Estimates from a network trained on simulations for materials that may not exist:

At the ML-r2SCAN+rVV10 level, amorphous P15Ge16As11Se58 (remark: a learned potential made the glass) shows a formation energy E$_{f}$ of -0.08 eV/atom. At the ML-r2SCAN+rVV10 level, non-crystalline Al$_{2}$O$_{3}$-Bi$_{2}$O$_{3}$ (39 mol% Bi$_{2}$O$_{3}$, balance Al$_{2}$O$_{3}$) (remark: a learned potential made the glass) shows a formation energy E$_{f}$ of -2.48 eV/atom. At the ML-r2SCAN level, amorphous Mo54B25Zr21 (remark: a learned potential made the glass) shows a formation energy E$_{f}$ of -0.05 eV/atom. At the ML-r2SCAN+rVV10 level, amorphous Al81Y12Si7 oxynitride with 29% N (remark: a learned potential made the glass) shows a formation energy E$_{f}$ of -2.69 eV/atom. At the ML-r2SCAN+rVV10 level, non-crystalline B$_{2}$O$_{3}$-doped HfO$_{2}$ (4.7 mol% B$_{2}$O$_{3}$) (remark: a learned potential made the glass) shows a formation energy E$_{f}$ of -3.64 eV/atom. According to ML-r2SCAN+rVV10, non-crystalline Nb$_{2}$O$_{5}$-TeO$_{2}$ (molar ratio 35.1:64.9) (remark: a learned potential made the glass) has a formation energy E$_{f}$ of -2.07 eV/atom. According to ML-r2SCAN+rVV10, non-crystalline N$_{45}$C$_{35}$Hf$_{20}$ (3.053 g/cc) (remark: a learned potential made the glass) has a formation energy E$_{f}$ of -0.62 eV/atom. At the ML-r2SCAN+rVV10 level, amorphous Sb52Se29Ga19 (remark: a learned potential made the glass) shows a formation energy E$_{f}$ of -0.16 eV/atom. At the ML-r2SCAN+rVV10 level, amorphous Sn52Ga33Zn15 oxide (remark: a learned potential made the glass) shows a formation energy E$_{f}$ of -1.80 eV/atom. At the ML-r2SCAN+rVV10 level, a-La$_{39}$Ti$_{35}$Ge$_{15}$As$_{11}$ (remark: a learned potential made the glass) shows a formation energy E$_{f}$ of -0.49 eV/atom. At the ML-r2SCAN+rVV10 level, amorphous Sn46Ga39Hf15 oxide (remark: a learned potential made the glass) shows a formation energy E$_{f}$ of -2.14 eV/atom. According to ML-r2SCAN+rVV10, amorphous Mo48Si38W14 oxide (remark: a learned potential made the glass) has a formation energy E$_{f}$ of -2.45 eV/atom. At the ML-r2SCAN+rVV10 level, non-crystalline CaO-WO$_{3}$ (molar ratio 69:31) (remark: a learned potential made the glass) shows a formation energy E$_{f}$ of -2.91 eV/atom. At the ML-r2SCAN level, non-crystalline Ta$_{47}$Zr$_{39}$N$_{14}$ (remark: a learned potential made the glass) shows a formation energy E$_{f}$ of -0.27 eV/atom. According to ML-r2SCAN+rVV10, amorphous C88H7B5 at 2.998 g/cm³ (remark: a learned potential made the glass) has a formation energy E$_{f}$ of 0.57 eV/atom. According to ML-r2SCAN+rVV10, amorphous Sn71Se29 oxide (remark: a learned potential made the glass) has a formation energy E$_{f}$ of -1.56 eV/atom. According to ML-r2SCAN+rVV10, non-crystalline TeO$_{2}$-Nb$_{2}$O$_{5}$-Bi$_{2}$O$_{3}$ (molar ratio 85.7:8:6.3) (remark: a learned potential made the glass) has a formation energy E$_{f}$ of -1.40 eV/atom. At the ML-r2SCAN+rVV10 level, non-crystalline In$_{2}$O$_{3}$-SnO$_{2}$-HfO$_{2}$-SiO$_{2}$ (molar ratio 20.5:33.7:27.7:18.1) (remark: a learned potential made the glass) shows a formation energy E$_{f}$ of -2.41 eV/atom. At the ML-r2SCAN+rVV10 level, amorphous B66Si17Y17 oxide (remark: a learned potential made the glass) shows a formation energy E$_{f}$ of -2.85 eV/atom. At the ML-r2SCAN level, a-Si$_{37}$Ni$_{36}$Zr$_{27}$ (remark: a learned potential made the glass) shows a formation energy E$_{f}$ of -0.65 eV/atom. At the ML-r2SCAN+rVV10 level, non-crystalline Si$_{0.72}$Ca$_{0.28}$O$_{1.11}$N$_{0.41}$ (remark: a learned potential made the glass) shows a formation energy E$_{f}$ of -2.55 eV/atom. According to ML-r2SCAN+rVV10, non-crystalline SiO$_{2}$-Y$_{2}$O$_{3}$-Al$_{2}$O$_{3}$-La$_{2}$O$_{3}$ (molar ratio 51.9:25.9:16.3:5.9) (remark: a learned potential made the glass) has a formation energy E$_{f}$ of -3.43 eV/atom. At the ML-r2SCAN+rVV10 level, non-crystalline HfO$_{2}$/Al$_{2}$O$_{3}$-doped Ta$_{2}$O$_{5}$ (7.7 mol% HfO$_{2}$ and 2.9 mol% Al$_{2}$O$_{3}$) (remark: a learned potential made the glass) shows a formation energy E$_{f}$ of -3.06 eV/atom. At the ML-r2SCAN+rVV10 level, non-crystalline Ag$_{50}$Se$_{50}$ (remark: a learned potential made the glass) shows a formation energy E$_{f}$ of -0.01 eV/atom. According to ML-r2SCAN+rVV10, non-crystalline Nb$_{2}$O$_{5}$-WO$_{3}$-La$_{2}$O$_{3}$ (molar ratio 36.3:51.9:11.9) (remark: a learned potential made the glass) has a formation energy E$_{f}$ of -2.72 eV/atom. According to ML-r2SCAN+rVV10, non-crystalline La$_{2}$O$_{3}$-ZrO$_{2}$-TiO$_{2}$ (molar ratio 36.1:43.5:20.4) (remark: a learned potential made the glass) has a formation energy E$_{f}$ of -3.69 eV/atom. At the ML-r2SCAN+rVV10 level, non-crystalline ZnO-In$_{2}$O$_{3}$-SnO$_{2}$ (16.8 mol% SnO$_{2}$ and 11.7 mol% In$_{2}$O$_{3}$, balance ZnO) (remark: a learned potential made the glass) shows a formation energy E$_{f}$ of -1.64 eV/atom. At the ML-r2SCAN+rVV10 level, non-crystalline Hf$_{0.52}$La$_{0.24}$Si$_{0.24}$O$_{1.06}$N$_{0.55}$ (remark: a learned potential made the glass) shows a formation energy E$_{f}$ of -2.86 eV/atom. At the ML-r2SCAN+rVV10 level, non-crystalline Sn$_{56}$Te$_{37}$In$_{7}$ (remark: a learned potential made the glass) shows a formation energy E$_{f}$ of -0.04 eV/atom. At the ML-r2SCAN+rVV10 level, non-crystalline Ta$_{2}$O$_{5}$-Al$_{2}$O$_{3}$-TiO$_{2}$ (molar ratio 50.9:21.6:27.6) (remark: a learned potential made the glass) shows a formation energy E$_{f}$ of -3.10 eV/atom. According to ML-r2SCAN+rVV10, non-crystalline Si$_{0.59}$Hf$_{0.31}$B$_{0.1}$O$_{1.1}$N$_{0.57}$ (remark: a learned potential made the glass) has a formation energy E$_{f}$ of -2.42 eV/atom. According to ML-r2SCAN+rVV10, non-crystalline SrO/Al$_{2}$O$_{3}$-doped SiO$_{2}$ (13.3 mol% SrO and 2 mol% Al$_{2}$O$_{3}$) (remark: a learned potential made the glass) has a formation energy E$_{f}$ of -3.04 eV/atom.